Surrogate-model predictions

When the 1NN complex of one Ta atom in place of a host Al atom with one Zn atom in place of a host Al atom in wurtzite AlN is calculated with ML-predicted HSE06, the pair binding energy for a Fermi level at the valence band's top is 0.15 eV.

We ran ML-predicted HSE06 on the N-on-O substitution in the first coordination shell of N on the O sublattice in polar orthorhombic HfO2 and found that its binding energy (positive if they attract) (N_O(0) + N_O(+1) → N_O–N_O(+1)) is 2.31 eV.

When Fe on the Si sublattice as a nearest neighbour of the N-on-O substitution in alpha-quartz SiO2 (space group P3221) is calculated with ML-HSE06, the energy lowering upon pairing, Fe_Si(-1) + N_O(0) → Fe_Si–N_O(-1) is 0.33 eV.

We ran ML-HSE06 on substitutional B on the Si site with the Te-on-C substitution as its nearest neighbour in 3C-SiC (space group F-43m) and found that its defect-pair binding energy for B_Si(-1) + Te_C(+2) → B_Si–Te_C(+1) is 2.35 eV.

When a vacancy of N next to interstitial Co in alpha-GaN is calculated with ML-predicted HSE06, the association energy for v_N(+1) + Co_i(+1) → v_N–Co_i(+2) is 0.38 eV.

We ran ML-estimated HSE06 on Ga at a site normally held by Al with substitutional Sc on the Al site as its nearest neighbour in theta-Al2O3 (space group C2/m) and found that its binding energy (positive if they attract) (Ga_Al(0) + Sc_Al(+1) → Ga_Al–Sc_Al(+1)) is -0.01 eV.